Estimated by a model fitted to DFT

beta-Si3N4, C atom occupying a N site paired with a Be atom at an interstitial site
functional: surrogate HSE06
remark: shallow levels aren't counted
+1/-1 ionization level above the VBM: 4.4 eV